A machine-learned model estimated all of the following values to approximate the stated functional; they are not calculations or measurements. Some random noise has been added.

The estimated r2SCAN+rVV10 value of the relaxed work of separation (impurity left on the energetically preferred surface) for Cu(001) on ZrO2(-111) (baddeleyite structure) with 0.29 ML of H where the two meet (remark: this method failed a lab check: a work of adhesion's change between two substrates) is 1.1 J/m2.
We report the estimated r2SCAN+rVV10 interfacial work of separation (both surfaces relaxed, impurity retained by the one that binds it more strongly) for a film of W(110) on orthorhombic perovskite-type CaZrO3(001) with Cl impurities at 8.7e14 cm⁻² at the interface (remark: this method failed a lab check: a work of adhesion's change between two substrates) as 0.47 J/m2.
With exchange and correlation described by estimated r2SCAN, the relaxed adhesion energy (work per area to split the interface, minimized over which surface keeps the impurity) for an overlayer of Cu(111) on corundum-type In2O3(01-12) with 7.1e14 atoms/cm² of B at the buried interface (remark: not checked against measurements) is 1.9 J/m².
This section concerns Ag(001)/TaSi2(0001) (C40 structure) with Zr impurities at 1.3e15 cm⁻² between film and substrate (remark: not checked against measurements), whose relaxed separation work in estimated r2SCAN is 2.7 J/m².
The estimated r2SCAN+rVV10 relaxed separation work (lower of the values for leaving the impurity on the film or on the substrate) for Cu(111) on Ga2O3(100) (β-gallia structure) with 11.4 atoms/nm² of H between them (remark: this method failed a lab check: a work of adhesion's change between two substrates) is about 0.37 J/m2.
Estimated r2SCAN+rVV10 puts the relaxed work of adhesion for the Ni(111)/rutile-type RuO2(110) interface with 12.8 atoms of F per square nanometre (remark: this method has passed no lab check, and failed one on pairs that react) at 0.9 J/m2.
The estimated r2SCAN result for the film-substrate work of separation (including relaxation, with the impurity remaining on the surface where it is more stable) of the Ag(111)/ε-TaN-type TaN(10-11) stack with 11.4 atoms/nm² of Ti between the layers (remark: not checked against measurements) is 2.7 J/m².
Estimated r2SCAN+rVV10 puts the relaxed work of separation (impurity left on the energetically preferred surface) for TaN-ended tungsten carbide-type TaN(10-11) covered first with O at 1.17 monolayer coverage and then with Bi(0001) (remark: this method has passed no lab check, and failed one on pairs that react) at about 0.35 J/m².
The estimated r2SCAN data give the work of adhesion (energy per area to part the interface into relaxed surfaces, leaving the impurity where the energy is lower) for polar orthorhombic hafnia-type HfO2(210) covered first with Si at an areal density of 3.5 nm^-2 and then with TiAl(101) (remark: not checked against measurements) as 0.9 J/m2.
Entry for rhenium diboride-type ReB2(11-20) coated with Ca(001), with H impurities at 3.6e14 cm⁻² at the boundary (remark: this method has passed no lab check, and failed one on pairs that react): estimated r2SCAN+rVV10 relaxed interfacial work of separation = 2.9 J/m2.
Entry for the TiAl(101)/HfO2(210) (polar orthorhombic hafnia structure) junction incorporating B at a dose of 3.5e14 cm^-2 (remark: not checked against measurements): estimated r2SCAN relaxed work of adhesion = 1.6 J/m2.
The estimated r2SCAN+rVV10 prediction for the work of separation of the interface between Sb(0001) and Ti-ended 211 MAX-type Ti2SnC(0001) containing 4.8 atoms of H per square nanometre (remark: this method has passed no lab check, and failed one on pairs that react) is 1.6 J/m².
The estimated r2SCAN result for the relaxed work of separation (impurity left on the energetically preferred surface) of the W(110)/Si-ended CoSi(111) (FeSi structure) junction incorporating 8.0 atoms/nm² of B (remark: not checked against measurements) is 4.14 J/m2.
